{"formula": "melt-quenched amorphous silicon-arsenic-selenium (4 at.% Si, 28 at.% As and 68 at.% Se)", "xc": "ML-r²SCAN+rVV10", "remark": "a learned potential made the glass", "density [g/cm³]": 4.24}
{"formula": "amorphous Sn60Lu37Ta3 oxide", "xc": "ML-r²SCAN+rVV10", "remark": "a learned potential made the glass", "density [g/cm³]": 7.64}
{"formula": "amorphous copper-cobalt-boron-phosphorus (80 at.% Cu, 6 at.% Co, 5 at.% B and 9 at.% P)", "xc": "ML-DFT (r2SCAN)", "remark": "a learned potential made the glass", "density [g/cm³]": 8.27}
{"formula": "amorphous In83Ca10Sn7 oxide", "xc": "ML-r²SCAN+rVV10", "remark": "a learned potential made the glass", "density [g/cm³]": 6.53}
{"formula": "melt-quenched amorphous Si21.8Zn14.1B6.8O35.5N21.7", "xc": "ML-r²SCAN+rVV10", "remark": "a learned potential made the glass", "density [g/cm³]": 3.27}
{"formula": "melt-quenched amorphous Si21.7Y13B3.4O49.5N12.4", "xc": "ML-r²SCAN+rVV10", "remark": "a learned potential made the glass", "density [g/cm³]": 3.55}
{"formula": "melt-quenched amorphous Ga22.6Si11.3Al3.8O62.3", "xc": "ML-r²SCAN+rVV10", "remark": "a learned potential made the glass", "density [g/cm³]": 3.94}
{"formula": "melt-quenched amorphous germanium-tellurium-sulfur (37 at.% Ge, 24 at.% Te and 39 at.% S)", "xc": "ML-r²SCAN+rVV10", "remark": "a learned potential made the glass", "density [g/cm³]": 4.00}
{"formula": "melt-quenched amorphous W22.2La4.5O73.3", "xc": "ML-r²SCAN+rVV10", "remark": "a learned potential made the glass", "density [g/cm³]": 5.64}
{"formula": "amorphous Al78Ba12Ga10 oxide", "xc": "ML-r²SCAN+rVV10", "remark": "a learned potential made the glass", "density [g/cm³]": 3.65}
{"formula": "melt-quenched amorphous germanium-arsenic-tellurium (46 at.% Ge, 10 at.% As and 44 at.% Te)", "xc": "ML-r²SCAN+rVV10", "remark": "a learned potential made the glass", "density [g/cm³]": 5.43}
{"formula": "amorphous zirconium-copper (61 at.% Zr and 39 at.% Cu)", "xc": "ML-DFT (r2SCAN)", "remark": "a learned potential made the glass", "density [g/cm³]": 7.16}
{"formula": "amorphous iron-cobalt-tantalum-boron (55 at.% Fe, 28 at.% Co, 4 at.% Ta and 13 at.% B)", "xc": "ML-DFT (r2SCAN)", "remark": "a learned potential made the glass", "density [g/cm³]": 8.42}
{"formula": "amorphous Ir80Ga20 oxide", "xc": "ML-r²SCAN+rVV10", "remark": "a learned potential made the glass", "density [g/cm³]": 7.91}
{"formula": "amorphous Mo32B50Al18", "xc": "ML-DFT (r2SCAN)", "remark": "a learned potential made the glass", "density [g/cm³]": 6.41}
{"formula": "amorphous Si71Zr21P8", "xc": "ML-DFT (r2SCAN)", "remark": "a learned potential made the glass", "density [g/cm³]": 4.41}
{"formula": "amorphous Ga60Si22Se18 oxide", "xc": "ML-r²SCAN+rVV10", "remark": "a learned potential made the glass", "density [g/cm³]": 4.11}
{"formula": "amorphous Si86W14 oxide", "xc": "ML-r²SCAN+rVV10", "remark": "a learned potential made the glass", "density [g/cm³]": 2.88}
{"formula": "amorphous Hf78Ta19Mg3 oxide", "xc": "ML-r²SCAN+rVV10", "remark": "a learned potential made the glass", "density [g/cm³]": 9.11}
{"formula": "amorphous Bi58Al35In7 oxide", "xc": "ML-r²SCAN+rVV10", "remark": "a learned potential made the glass", "density [g/cm³]": 7.02}
{"formula": "amorphous Fe40Si38Mg22 oxide", "xc": "ML-r²SCAN+rVV10", "remark": "a learned potential made the glass", "density [g/cm³]": 3.44}
{"formula": "melt-quenched amorphous silicon-phosphorus-selenium (14 at.% Si, 36 at.% P and 50 at.% Se)", "xc": "ML-r²SCAN+rVV10", "remark": "a learned potential made the glass", "density [g/cm³]": 3.33}
{"formula": "amorphous N53Sb19Zn17Cu11 oxide", "xc": "ML-r²SCAN+rVV10", "remark": "a learned potential made the glass", "density [g/cm³]": 4.38}
{"formula": "melt-quenched amorphous Si23.5Zr6.2Ca3.7Al3.3O53.8N9.5", "xc": "ML-r²SCAN+rVV10", "remark": "a learned potential made the glass", "density [g/cm³]": 3.06}
{"formula": "melt-quenched amorphous gallium-germanium-tellurium (25 at.% Ga, 11 at.% Ge and 64 at.% Te)", "xc": "ML-r²SCAN+rVV10", "remark": "a learned potential made the glass", "density [g/cm³]": 5.36}
{"formula": "amorphous Sb71Mg18P11 oxide", "xc": "ML-r²SCAN+rVV10", "remark": "a learned potential made the glass", "density [g/cm³]": 5.15}
{"formula": "amorphous Si63Mo21Ge16 oxide", "xc": "ML-r²SCAN+rVV10", "remark": "a learned potential made the glass", "density [g/cm³]": 3.01}
{"formula": "melt-quenched amorphous indium-antimony-tellurium (8 at.% In, 70 at.% Sb and 22 at.% Te)", "xc": "ML-r²SCAN+rVV10", "remark": "a learned potential made the glass", "density [g/cm³]": 6.17}
{"formula": "melt-quenched amorphous indium-arsenic-tellurium (13 at.% In, 37 at.% As and 50 at.% Te)", "xc": "ML-r²SCAN+rVV10", "remark": "a learned potential made the glass", "density [g/cm³]": 5.46}
{"formula": "melt-quenched amorphous In20.6Ga10.9Zn10.5O57.9", "xc": "ML-r²SCAN+rVV10", "remark": "a learned potential made the glass", "density [g/cm³]": 6.21}
{"formula": "amorphous Bi44Zr35S21 oxide", "xc": "ML-r²SCAN+rVV10", "remark": "a learned potential made the glass", "density [g/cm³]": 6.30}
{"formula": "amorphous Ca66Cr34 oxide", "xc": "ML-r²SCAN+rVV10", "remark": "a learned potential made the glass", "density [g/cm³]": 3.74}